Machine-learning estimates for materials that may not exist (not first-principles results):

At the ML-r2SCAN level, orthorhombic Sc6Pd2In [Immm] shows a spectral width of the hyperbolic regime of 0.000 eV. According to ML-r2SCAN, Sc6SiS2 [P21/c] has a spectral width of the hyperbolic regime of 0.000 eV. According to ML-r2SCAN, hexagonal Ca8Zr3Ta6Mn6Pd2 [P-62m] has a spectral width of the hyperbolic regime of 0.000 eV. At the ML-r2SCAN level, trigonal Gd2Zn2Sn [P-31m] shows a spectral width of the hyperbolic regime of 0.000 eV. At the ML-r2SCAN level, trigonal Y4In2CN [P-3m1] shows a spectral width of the hyperbolic regime of 0.061 eV. According to ML-r2SCAN, orthorhombic Sc2VAl5 [Pbam] has a spectral width of the hyperbolic regime of 0.000 eV. According to ML-r2SCAN, hexagonal Mg15Mn [P-6m2] has a spectral width of the hyperbolic regime of 0.000 eV. According to ML-r2SCAN, hexagonal CaPd3Ga2 [P6/mmm] has a spectral width of the hyperbolic regime of 0.001 eV. At the ML-r2SCAN+rVV10 level, monoclinic La6SbSe5 [C2/m] shows a spectral width of the hyperbolic regime of 0.000 eV. According to ML-r2SCAN, hexagonal Sc2Cu3Al [P6_3/mmc] has a spectral width of the hyperbolic regime of 0.000 eV. According to ML-r2SCAN, Tc6GeSi [P4/mmm] has a spectral width of the hyperbolic regime of 0.000 eV. According to ML-r2SCAN, monoclinic AuSn2P3 [Cc] has a spectral width of the hyperbolic regime of 0.000 eV.